Formula & Space group & System & Method & Remark & ΔE$_{f}$(q = +1) with the Fermi energy at the VBM [eV] \\
\hline
S & P3$_{1}$21, no. 152 & Br$_{S}$ defect, under the most favorable growth conditions for the defect & ML-r2SCAN+rVV10 with HSE06 band edges & further charges may be stable & 1.01 \\
Ca$_{2}$Si & Pnma, no. 62 & Al$_{Si}$ defect, under the most favorable growth conditions for the defect & ML-r2SCAN with HSE06 band edges & further charges may be stable & 0.53 \\
Ga8SbP7 & F-43m & O on P's site, in the growth that favours it most & ML-r2SCAN with HSE06 band edges & further charges may be stable & 1.54 \\
Be$_{2}$Si$_{2}$As$_{3}$P & C2, no. 5 & Li$_{Be}$ defect, under the most favorable growth conditions for the defect & ML-r2SCAN with HSE06 band edges & further charges may be stable & 2.13 \\
BaLaAgSe$_{2}$S & Cmcm, no. 63 & Fe$_{La}$ defect, under the most favorable growth conditions for the defect & ML-r2SCAN+rVV10 with HSE06 band edges & further charges may be stable & 1.19 \\
MgZn$_{2}$Se$_{3}$ & Fdd2, no. 43 & Mg$_{i}$ defect, under the most favorable growth conditions for the defect & ML-r2SCAN with HSE06 band edges & further charges may be stable & 1.11 \\
CuCdAlTe$_{3}$ & Cm, no. 8 & Cr$_{Cu}$ defect, under the most favorable growth conditions for the defect & ML-r2SCAN+rVV10 with HSE06 band edges & further charges may be stable & 0.98 \\
SiO(O2) & C2/c & Br on Si's site, in the growth that favours it most & ML-r2SCAN with HSE06 band edges & further charges may be stable & 1.48 \\
Ce$_{2}$Si$_{2}$S$_{7}$ & P$\bar{1}$, no. 2 & H$_{i}$ defect, under the most favorable growth conditions for the defect & ML-r2SCAN with HSE06 band edges & further charges may be stable & -0.10 \\
Tl$_{2}$CdGeTe$_{2}$S$_{2}$ & C2, no. 5 & Pb$_{Tl}$ defect, under the most favorable growth conditions for the defect & ML-r2SCAN with HSE06 band edges & further charges may be stable & -0.27 \\
Sr$_{3}$Al$_{3}$Ge$_{2}$SbO$_{14}$ & P321, no. 150 & H$_{i}$ defect, under the most favorable growth conditions for the defect & ML-r2SCAN with HSE06 band edges & further charges may be stable & -2.18 \\
RaS$_{2}$ & Pnma, no. 62 & V$_{S}$ defect, under the most favorable growth conditions for the defect & ML-r2SCAN with HSE06 band edges & further charges may be stable & 0.48 \\
HgCdTeSe & R3m, no. 160 & In$_{Cd}$ defect, under the most favorable growth conditions for the defect & ML-r2SCAN+rVV10 with HSE06 band edges & further charges may be stable & -0.29 \\
TaI$_{2}$Cl$_{2}$ & Immm, no. 71 & H$_{i}$ defect, under the most favorable growth conditions for the defect & ML-r2SCAN+rVV10 with HSE06 band edges & further charges may be stable & 0.72 \\
MgInGaO4 & R3m & N on O's site, in the growth that favours it most & ML-r2SCAN with HSE06 band edges & further charges may be stable & 1.65 \\
Al$_{2}$(CN$_{2}$)$_{3}$ & R$\bar{3}$c, no. 167 & H$_{i}$ defect, under the most favorable growth conditions for the defect & ML-r2SCAN with HSE06 band edges & further charges may be stable & -0.65 \\
BaSiO$_{3}$ & R3m, no. 160 & Ba$_{i}$ defect, under the most favorable growth conditions for the defect & ML-r2SCAN with HSE06 band edges & further charges may be stable & 5.31 \\
olivine Mg$_{2}$GeO$_{4}$ & - & Mn$_{Mg}$ defect, under the most favorable growth conditions for the defect & ML-r2SCAN with HSE06 band edges & further charges may be stable & -2.63 \\
Ag2Al2SSe3 & C2 & interstitial H, in the growth that favours it most & ML-r2SCAN+rVV10 with HSE06 band edges & further charges may be stable & 0.44 \\
Mg$_{2}$BrCl$_{3}$ & R$\bar{3}$m, no. 166 & H$_{i}$ defect, under the most favorable growth conditions for the defect & ML-r2SCAN+rVV10 with HSE06 band edges & further charges may be stable & -0.62 \\
SiS2 & P21/c & Se on S's site, in the growth that favours it most & ML-r2SCAN+rVV10 with HSE06 band edges & further charges may be stable & -0.19 \\
GaS & P6$_{3}$/mmc, no. 194 & F$_{S}$ defect, under the most favorable growth conditions for the defect & ML-r2SCAN+rVV10 with HSE06 band edges & further charges may be stable & 0.60 \\
BaTe$_{2}$F$_{10}$ & C2/c, no. 15 & H$_{i}$ defect, under the most favorable growth conditions for the defect & ML-r2SCAN+rVV10 with HSE06 band edges & further charges may be stable & -2.20 \\
InAs & P6$_{3}$mc, no. 186 & H$_{i}$ defect, under the most favorable growth conditions for the defect & ML-r2SCAN+rVV10 with HSE06 band edges & further charges may be stable & 1.32 \\
La2Ti2O7 & C2/m & La on Ti's site, in the growth that favours it most & ML-r2SCAN with HSE06 band edges & further charges may be stable & 1.78 \\
Ca3PCl3 & Pm-3m & O on P's site, in the growth that favours it most & ML-r2SCAN+rVV10 with HSE06 band edges & further charges may be stable & -0.46 \\
Ba$_{2}$OS & Cmc2$_{1}$, no. 36 & F$_{S}$ defect, under the most favorable growth conditions for the defect & ML-r2SCAN with HSE06 band edges & further charges may be stable & -2.18 \\
Cu6SnWS8 & F-43m & Cl on S's site, in the growth that favours it most & ML-r2SCAN with HSE06 band edges & further charges may be stable & -0.08 \\
Mg2SiO4 & Pnma & Br on O's site, in the growth that favours it most & ML-r2SCAN with HSE06 band edges & further charges may be stable & -1.15 \\
HfH$_{14}$C$_{15}$NO$_{2}$ & P2$_{1}$, no. 4 & F$_{O}$ defect, under the most favorable growth conditions for the defect & ML-r2SCAN with HSE06 band edges & further charges may be stable & 0.27 \\
Ag2CdTiS4 & Pc & Li on Cd's site, in the growth that favours it most & ML-r2SCAN+rVV10 with HSE06 band edges & further charges may be stable & 1.12 \\
ZnSnAsP & I2$_{1}$2$_{1}$2$_{1}$, no. 24 & Fe$_{Zn}$ defect, under the most favorable growth conditions for the defect & ML-r2SCAN with HSE06 band edges & further charges may be stable & 0.96 \\